# A fitted model's guesses

Calculations on CrMnSb4 (P2/m) with ML-r2SCAN+rVV10 yield a speed of sound (longitudinal) of 3.75 km/s.